Estimated by a model fitted to DFT

{"formula": "Pnma Ru4Si3(001) on R3m InSe(0001)", "xc": "surrogate r²SCAN+rVV10", "remark": "this method failed a lab check: work of separation", "W_sep [J m-2]": 0.74}
{"formula": "I4/mmm MoSi2(001) deposited on F-43m CdSe(110)", "xc": "surrogate r²SCAN+rVV10", "remark": "this method failed a lab check: work of separation", "W_sep [J m-2]": 0.92}
{"formula": "F-43m SiC(110) on Fm-3m SnTe(110)", "xc": "surrogate r²SCAN+rVV10", "W_sep [J m-2]": 1.67}
{"formula": "P63/mmc Tl(0001) deposited on Cmcm YSi(010)", "xc": "surrogate r²SCAN+rVV10", "W_sep [J m-2]": 1.35}
{"formula": "Fd-3m YRh2(111) on Fm-3m Ir(111)", "xc": "surrogate r²SCAN+rVV10", "W_sep [J m-2]": 4.34}
{"formula": "Pm-3m NbO(100) deposited on P3121 Te(10-10)", "xc": "surrogate r²SCAN+rVV10", "remark": "this method failed a lab check: work of separation", "W_sep [J m-2]": 2.88}
{"formula": "P3121 GeO2(01-11) deposited on P63mc CdSe(11-20)", "xc": "surrogate r²SCAN+rVV10", "W_sep [J m-2]": 0.77}
{"formula": "Pm-3m HfRu(100) deposited on R-3 Y6WO12(10-11)", "xc": "surrogate r²SCAN+rVV10", "remark": "this method failed a lab check: work of separation", "W_sep [J m-2]": 2.3}
{"formula": "P63/mmc Ru(10-11) deposited on P63/mmc Co(10-11)", "xc": "surrogate r²SCAN+rVV10", "W_sep [J m-2]": 5.01}
{"formula": "P6322 Ni3N(0001) deposited on P63/mmc Tm(0001)", "xc": "surrogate r²SCAN+rVV10", "W_sep [J m-2]": 4.72}
{"formula": "Pm-3n Nb3Te(100) deposited on P-4m2 AlInP2(001) [zincblende (100)]", "xc": "surrogate r²SCAN+rVV10", "remark": "this method failed a lab check: work of separation", "W_sep [J m-2]": 2.62}
{"formula": "Im-3m Fe(110) deposited on Pbam Ru5Si3(100)", "xc": "surrogate r²SCAN+rVV10", "W_sep [J m-2]": 4.55}
{"formula": "P63/mmc Nd(0001) deposited on P42/nmc Nb4O5(100)", "xc": "surrogate r²SCAN+rVV10", "W_sep [J m-2]": 3.05}
{"formula": "Pm-3m ThRh3(110) deposited on Fm-3m Co2MnGa(110)", "xc": "surrogate r²SCAN+rVV10", "W_sep [J m-2]": 4.5}
{"formula": "Pm-3m FeCo(110) deposited on Fm-3m Pd(111)", "xc": "surrogate r²SCAN+rVV10", "W_sep [J m-2]": 4.16}
{"formula": "F-43m BeSe(110) deposited on P42/mnm MgH2(110)", "xc": "surrogate r²SCAN+rVV10", "W_sep [J m-2]": 1.03}
{"formula": "I41md NbAs(001) deposited on P2/c ScTaO4(010)", "xc": "surrogate r²SCAN+rVV10", "remark": "this method failed a lab check: work of separation", "W_sep [J m-2]": 2.4}
{"formula": "F-43m BN(111)B deposited on R-3 ZnTiO3(0001)", "xc": "surrogate r²SCAN+rVV10", "W_sep [J m-2]": 3.02}
{"formula": "Al-terminated Ti3AlC2(0001) (312 MAX structure) with a Rh(111) overlayer", "xc": "surrogate r²SCAN+rVV10", "remark": "this method has passed no lab check, and failed one on pairs that react", "W_sep [J m-2]": 4.95}
{"formula": "Im-3m Mo(111) deposited on P63/mmc AuSn(10-10)", "xc": "surrogate r²SCAN+rVV10", "W_sep [J m-2]": 3.01}
{"formula": "Fm-3m LiF(100) deposited on I4/mmm K2UO4(001)", "xc": "surrogate r²SCAN+rVV10", "W_sep [J m-2]": 0.36}
{"formula": "P6/mmm ThIr5(0001) deposited on Fm-3m LaH2(111)", "xc": "surrogate r²SCAN+rVV10", "W_sep [J m-2]": 3.77}
{"formula": "Pm-3m TmAu(111) deposited on Fm-3m Ni(111)", "xc": "surrogate r²SCAN+rVV10", "W_sep [J m-2]": 3.25}
{"formula": "V2C(110) (ζ-Fe2N structure) with a Re(0001) overlayer", "xc": "surrogate r²SCAN+rVV10", "remark": "this method has passed no lab check, and failed one on pairs that react", "W_sep [J m-2]": 4.97}
{"formula": "Cmcm YSi(111) deposited on P-3m1 SrZn2P2(0001)", "xc": "surrogate r²SCAN+rVV10", "remark": "this method failed a lab check: work of separation", "W_sep [J m-2]": 1.48}
{"formula": "Cmcm BaPd(010) on R-3m CaCN2(01-12)", "xc": "surrogate r²SCAN+rVV10", "remark": "this method failed a lab check: work of separation", "W_sep [J m-2]": 0.43}
{"formula": "P63/mmc ScTe(10-10) deposited on Fm-3m Li3Sb(111)", "xc": "surrogate r²SCAN+rVV10", "remark": "this method failed a lab check: work of separation", "W_sep [J m-2]": 0.32}
{"formula": "P63/mmc Er(0001) on P4/nmm LaCuOSe(101)", "xc": "surrogate r²SCAN+rVV10", "remark": "this method failed a lab check: work of separation", "W_sep [J m-2]": 2.2}
{"formula": "C2/m CoGe(100) deposited on Pm-3m ZrIr3(100)", "xc": "surrogate r²SCAN+rVV10", "W_sep [J m-2]": 3.95}
{"formula": "P42/mnm IrO2(101) deposited on I41md NbAs(001)", "xc": "surrogate r²SCAN+rVV10", "W_sep [J m-2]": 4.9}
{"formula": "Fd-3m YIr2(110) deposited on F-43m AlSb(110)", "xc": "surrogate r²SCAN+rVV10", "remark": "this method failed a lab check: work of separation", "W_sep [J m-2]": 2.87}
{"formula": "P63/mcm Zr5Si3(10-10) deposited on Fd-3m LaRh2(100)", "xc": "surrogate r²SCAN+rVV10", "W_sep [J m-2]": 3.71}